# Machine-learning estimates for possibly hypothetical materials (not first-principles results)

- Mn16O48AtI15 in Pm, monoclinic: ML-HSE06+D3 predicted band gap Eg 1.26 eV
- Zn5Co2O8 in R3m, rhombohedral: ML-HSE06 predicted band gap Eg 2.15 eV
- HgAl2GeAs4 in I-4: ML-HSE06 predicted band gap Eg 1.18 eV
- BaLiLaEuBi in P3m1, trigonal: ML-HSE06 predicted band gap Eg 0.00 eV
- NbAg3Sb2Mo3O18 in P-31c: ML-HSE06 predicted band gap Eg 3.10 eV
- Mg2HfVO6 in P1, triclinic: ML-HSE06 predicted band gap Eg 2.88 eV
- LiMgAlZnTe2S2 in P-1, triclinic: ML-HSE06 predicted band gap Eg 3.14 eV
- TeGe2O6 in C2/c, monoclinic: ML-G0W0 with spin-orbit coupling predicted band gap Eg 5.14 eV
- CrNiSi in Pnma, orthorhombic: ML-GW (G0W0@r2SCAN) predicted band gap Eg 0.21 eV
- CsInSb4 in Pnma, orthorhombic: ML-HSE06 predicted band gap Eg 0.77 eV
- Hf24RuSi7S64 in P-42m, tetragonal: ML-HSE06 predicted band gap Eg 1.37 eV
- CsRbSr2Hf2Ta2O12 in Amm2, orthorhombic: ML-HSE06 predicted band gap Eg 3.87 eV
- BaSiSn3As3Pd8 in P-3c1, trigonal: ML-HSE06 predicted band gap Eg 0.00 eV
- LiLaSi2N4 in I-4, tetragonal: ML-HSE06 predicted band gap Eg 4.09 eV
- Rb3SmP2Se8 in P21, monoclinic: ML-HSE06 (remark: 4f levels left out) predicted band gap Eg 2.23 eV
- TeHf8Ge7O32 in I-4, tetragonal: ML-HSE06 predicted band gap Eg 3.75 eV
- Ba2Sr4Hg3Br18 in I4/mmm, tetragonal: ML-HSE06 predicted band gap Eg 2.84 eV
- C17H20Br2O in P21, monoclinic: ML-HSE06 predicted band gap Eg 4.55 eV
- Cs2NaFeI6 in C2: ML-HSE06 predicted band gap Eg 1.88 eV
- Ba2YMoO6 in P21/c, monoclinic: ML-HSE06 predicted band gap Eg 1.09 eV
- Ca2InSbN in P21/m: ML-HSE06 predicted band gap Eg 0.00 eV
- C9H11NO6S in P-1, triclinic: ML-HSE06 predicted band gap Eg 4.04 eV
- C4H2O2SCl2 in C2/c, monoclinic: ML-HSE06 predicted band gap Eg 3.67 eV
- LaY(BO3)2 in R-3, rhombohedral: ML-G0W0 with spin-orbit coupling predicted band gap Eg 7.93 eV
- Rb4IrBr5Cl2 in P4mm, tetragonal: ML-HSE06 predicted band gap Eg 3.13 eV
- NiAu4S3 in C2, monoclinic: ML-HSE06 predicted band gap Eg 0.89 eV
- RbCuTe in P63/mmc, hexagonal: ML-HSE06 predicted band gap Eg 1.58 eV
- Sr2Sn16H13Br8N5 in P-1: ML-HSE06 predicted band gap Eg 1.65 eV
- C5H3Br2N in Pnma, orthorhombic: ML-HSE06 predicted band gap Eg 4.38 eV
- Ru2Ag2B in Cmcm: ML-HSE06 predicted band gap Eg 0.00 eV
- RhSb3 in Im-3: ML-HSE06 predicted band gap Eg 0.22 eV
- Ag6TlGe8Br24 in P-1, triclinic: ML-HSEsol predicted band gap Eg 1.17 eV